compound, method, remark, estimated E_Tauc [eV]
non-crystalline Hf₀.₉₃B₀.₀₇O₀.₇₉N₀.₇₉, ML-r2SCAN with HSE06's shift, a learned potential made the glass; this method failed a lab check, 3.2